Within ML-r²SCAN, the (110) surface of Sc-Mg compound Sc₂Mg (#123) is found to have an electron work function of 3.53 eV.
Within ML-r²SCAN+rVV10 with HSE06 band edges, C on As's site in Sr3Si2As4 (C2/c) (in the growth that favours it most) (remark: further charges may be stable) is found to have a formation energy with the Fermi level at midgap of 2.69 eV.
The (01-12) surface of AgGaO2 (R-3m) was studied in ML-r²SCAN+U, where its IP equals 5.58 eV.
Within ML-r²SCAN, hafnium magnesium zirconium oxide (HfMg₆Zr₂O₁₂) (#55) (absolute temperature 300 K) is found to have an isotopically pure κph of 5.0 W/m-K.
Within ML-r²SCAN+D3, amorphous Ge₂₃Sb₆Se₃₁Si₄₀ (remark: a learned potential made the glass) is found to have an estimated gap without tail states of 1.46 eV.
Ag₃Sn₂Ge₃Sb₆ (#217) was studied in ML-r²SCAN, where its average linear thermal expansion coefficient at 300 K equals 12.6 ×10⁻⁶ K⁻¹.
Within ML-r²SCAN, the (111) surface of Sc-Al-Ni-Rh compound Sc₁₇Al₇Ni₉Rh (#225) is found to have an electron work function of 3.31 eV.
the junction between KₓNa₁₋ₓNbO₃ (x = 0.5) and Ba₀.₅Sr₀.₅Hf₀.₂₅Ti₀.₇₅O₃, pseudomorphic on CaHfO₃(001) was studied in an ML model of a dielectric-dependent hybrid+SOC (remark: this method failed a lab check), where its conduction band offset ΔEc (positive if lower in K₀.₅Na₀.₅NbO₃) equals 0.50 eV.
Within ML-r²SCAN, the (0001) surface of calcium tungsten oxide (Ca₆WO₁₂) (#148) is found to have an IP of 5.71 eV.
Within ML-HSE06+SOC, MgS0.125Te0.875/Hg0.3125Zn0.5625Cd0.125Te on CdTe(110) (remark: this method failed a lab check) is found to have a valence band offset ΔEv (positive if lower in Hg₀.₃₁₂₅Zn₀.₅₆₂₅Cd₀.₁₂₅Te) of -0.91 eV.
ScCu₂Ga on a GaN(101̄0) substrate was studied in ML-r²SCAN with HSE06 band edges (remark: this method failed a lab check), where its n-type SBH equals 0.75 eV.
Within ML-r²SCAN, SrGa2Se3S (P3) is found to have an average linear thermal expansion coefficient at 300 K of 13.0 ×10⁻⁶ K⁻¹.
K₄CdSbAs (#160) was studied in ML-G0W0 with spin-orbit coupling, where its estimated Eg equals 1.58 eV.
Within ML-HSE06+SOC, the junction between In₀.₄₃₇₅Al₀.₃₇₅Ga₀.₁₈₇₅As and In₀.₁₂₅Al₀.₈₇₅As₀.₈₇₅P₀.₁₂₅, pseudomorphic on In₀.₄₃₇₅Ga₀.₅₆₂₅As(001) (remark: this method failed a lab check) is found to have a valence band offset ΔEv (positive if lower in In₀.₁₂₅Al₀.₈₇₅As₀.₈₇₅P₀.₁₂₅) of 0.20 eV.
Within ML-r²SCAN, amorphous Ba51Mo49 oxide (remark: a learned potential made the glass) is found to have a low-frequency dielectric constant of 12.0.
Within ML-r²SCAN+rVV10, RuGeS (#31) is found to have an estimated Eg of 0.68 eV.